Estimated by a model fitted to DFT

compound & symmetry & system & method & remark & result \\
\hline
m-hafnium dioxide & - & beryllium–lutetium complex (BeHf–LuHf) & ML-HSE06 hybrid DFT & shallow levels aren't counted & (0/−) charge transition level above the VBM 1.02 eV \\
rutile germanium oxide & - & lanthanum–antimony complex (LaGe–SbGe) & ML-HSE06 hybrid DFT & shallow levels aren't counted & (+/0) charge transition level above the VBM 0.57 eV \\
hexagonal gallium(III) nitride & - & oxygen–chromium complex ($\mathrm{O_{N}}$–$\mathrm{Cr_{i}}$) & ML-HSE06 hybrid DFT & shallow levels aren't counted & (+/0) charge transition level above the VBM 3.17 eV \\
HfSiO$_4$ (hafnium orthosilicate) & I4$_1$/amd & iron–sodium complex ($\mathrm{Fe_{Hf}}$–$\mathrm{Na_{i}}$) & ML-HSE06 hybrid DFT & shallow levels aren't counted & (−/3−) charge transition level above the VBM 6.95 eV \\
zinc-blende GaP & F-43m & N on P's site next to Nb on Ga's site & ML-estimated HSE06 hybrid DFT & shallow levels aren't counted & (+/0) charge transition level above the VBM 0.87 eV \\
rock-salt magnesia & - & arsenic–sodium complex ($\mathrm{As_{Mg}}$–$\mathrm{Na_{i}}$) & ML-predicted HSE06 hybrid DFT & shallow levels aren't counted & (4+/3+) charge transition level above the VBM 1.67 eV \\
BN & F-43m & Zn on B's site next to interstitial Cr & estimated HSE06 hybrid DFT & shallow levels aren't counted & (0/−) charge transition level above the VBM 5.09 eV \\
diamond cubic Si & Fd-3m & Bi on Si's site next to Ni on Si's site & ML-HSE06 hybrid DFT & shallow levels aren't counted & (+/0) charge transition level above the VBM 0.44 eV \\